Machine-learning estimates, not calculations

## film of ZrRh₃(110) on ZnSiAs₂(110)
ML-r2SCAN+rVV10 results
remark: this method failed a lab check: work of separation
work of separation (WoS): 3.5 J m⁻²

## R-3c Ni3C(01-12) on F-43m HoAuSn(110)
ML-r2SCAN+rVV10 results
remark: this method failed a lab check: work of separation
work of separation (WoS): 3.2 J m⁻²

## film of ZrSi₂(021) on FePt(101)
ML-r2SCAN+rVV10 results
work of separation (WoS): 3.3 J m⁻²

## film of Mg(101̄0) on BaCl₂(001)
ML-r2SCAN+rVV10 results
remark: this method failed a lab check: work of separation
work of separation (WoS): 0.3 J m⁻²

## R-3m B(01-12) on R-3c TeO3(01-12)
ML-r2SCAN+rVV10 results
work of separation (WoS): 6.2 J m⁻²

## film of Al(110) on orthorhombic CaSnO₃(010)
ML-r2SCAN+rVV10 results
remark: this method failed a lab check: work of separation
work of separation (WoS): 2.3 J m⁻²

## film of HfMo₂(110) on Sc₃InN(100)
ML-r2SCAN+rVV10 results
work of separation (WoS): 3 J m⁻²

## film of AlInN₂(010) [wurtzite (10-10)] on WS₂(0001)
ML-r2SCAN+rVV10 results
work of separation (WoS): 0.7 J m⁻²

## film of Ni₂In₃(101̄0) on PtCoO₂(0001)
ML-r2SCAN+rVV10 results
work of separation (WoS): 4.3 J m⁻²

## P42/mnm MnF2(100) on I-42d CuInSe2(110)
ML-r2SCAN+rVV10 results
work of separation (WoS): 0.4 J m⁻²

## film of Ba₂PCl(0001) on PtS₂(0001)
ML-r2SCAN+rVV10 results
work of separation (WoS): 0.3 J m⁻²

## film of Zr₂Ni(101) on ε-GaSe(0001)
ML-r2SCAN+rVV10 results
remark: this method failed a lab check: work of separation
work of separation (WoS): 1.5 J m⁻²

## film of PrHg(111) on TmIn₃(111)
ML-r2SCAN+rVV10 results
work of separation (WoS): 1.8 J m⁻²

## film of ThRh₃(100) on SrSnO₃(101)
ML-r2SCAN+rVV10 results
remark: this method failed a lab check: work of separation
work of separation (WoS): 3.5 J m⁻²

## film of Pd₃S(111) on NbC(100)
ML-r2SCAN+rVV10 results
work of separation (WoS): 2.7 J m⁻²

## film of Ti₃AlC(100) on CoPt(001)
ML-r2SCAN+rVV10 results
work of separation (WoS): 4.8 J m⁻²